A fitted model's guesses for known or invented materials (not first-principles results).

When tetragonal HfSiS(001) deposited on tetragonal Ta2B(101), fit 2 is calculated with ML-r2SCAN+rVV10 (remark: this method failed a lab check), the interface separation energy is 1.91 J/m².